Crystal & Functional & Remark & Estimated bandgap with tail states [eV] \\
\hline
amorphous Si53Mg27La20 oxide & ML-DFT-HSE06 & a learned potential made the glass & 5.66 \\
amorphous Si44Ta39La17 oxynitride with 30% N & ML-DFT-r2SCAN & a learned potential made the glass & 2.74 \\